Estimates from a network trained on simulations:

BaNiF6 (space group R-3m, rhombohedral) by ML-HSE06 -> estimated band gap 4.07 eV
Sr8Bi8O19 (space group P21/m, monoclinic) by ML-HSE06 -> estimated band gap 1.64 eV
Na4VIn2SnRh3S12 (space group Pm) by ML-HSE06 -> estimated band gap 1.47 eV
Sr3YRhSe6 (space group Pmn21) by ML-HSE06 -> estimated band gap 1.81 eV
Na3Li3BeAg4Cl12 (space group P21/c) by ML-HSE06 -> estimated band gap 4.30 eV
Sr5Ca2MgP2O13 (space group P42/nnm) by ML-HSE06 -> estimated band gap 5.21 eV
Ta5P5S12O12F2 (space group C2/c, monoclinic) by ML-HSE06 -> estimated band gap 2.77 eV
LaTi4N4 (space group I4/m) by ML-HSE06 -> estimated band gap 0.00 eV
Sr3Zn8In2S6O8 (space group P21/c, monoclinic) by ML-GW (G₀W₀@r2SCAN) -> estimated band gap 3.32 eV
CaY6S8 (space group Fm-3m) by ML-HSE06 -> estimated band gap 0.00 eV
Mg6Mn7SnTe7S7 (space group R3) by ML-GW (G₀W₀@r2SCAN) -> estimated band gap 2.18 eV
Y2ZnTiO6 (space group P21/c, monoclinic) by ML-HSE06 -> estimated band gap 4.78 eV
Th2SnP2 (space group I4/mmm) by ML-HSE06 -> estimated band gap 0.00 eV
Bi2CoO6 (space group P42/mnm, tetragonal) by ML-HSE06 -> estimated band gap 0.00 eV
ScC3N5 (space group Imm2, orthorhombic) by ML-HSE06 -> estimated band gap 2.71 eV
B6H12MnN8O4 (space group P-1, triclinic) by ML-HSE06 -> estimated band gap 4.31 eV
K2SbAsW2O12 (space group P-1, triclinic) by ML-HSE06 -> estimated band gap 4.44 eV
C7H17EuO11 (space group P-1, triclinic) by ML-HSE06 -> estimated band gap 3.09 eV
K2Be12PoTe16Ir2Pt2 (space group P-1, triclinic) by ML-HSE06 -> estimated band gap 1.01 eV
BaCa7Mn2Ti6O24 (space group Amm2, orthorhombic) by ML-HSE06 -> estimated band gap 2.75 eV
Zn2GeSiSb4 (space group I-4, tetragonal) by ML-HSE06 -> estimated band gap 0.62 eV
Rb2Mn3Se4 (space group Ibam, orthorhombic) by ML-HSE06 -> estimated band gap 3.32 eV
YTi2Co2 (space group I4/mmm, tetragonal) by ML-HSE06 -> estimated band gap 0.00 eV
Ba2GdVZn5O10 (space group P-1) by ML-HSE06 -> estimated band gap 2.51 eV